| Crystal | Space group | Method | Bulk elastic modulus [GPa] |
|---|---|---|---|
| Cs5AgO2Se | #123 | ML-r2SCAN+rVV10 | 20.1 |
| SrErZn4 | P6/mmm | ML-r2SCAN meta-GGA | 54 |
| KSc4Ni6O2 | #164 | ML-r2SCAN meta-GGA | 83 |
| Sc3Ti15Zn3Sn13 | #156 | ML-r2SCAN meta-GGA | 102 |
| BKBiNbO6 | #7 | ML-r2SCAN meta-GGA | 70 |
| Sr2SiIrO6 | #225 | ML-r2SCAN meta-GGA | 212 |
| CuZr6Ag4 | #166 | ML-r2SCAN meta-GGA | 108 |
| Sr3Ag3Au8 | #71 | ML-r2SCAN meta-GGA | 78 |
| KLuNiO3 | #14 | ML-r2SCAN+U | 85 |
| Ca4RhSn | #15 | ML-r2SCAN meta-GGA | 33.1 |
| ZnAl10O16 | #160 | ML-r2SCAN+rVV10 | 222 |
| Na3TiV3O8 | #12 | ML-r2SCAN+U | 119 |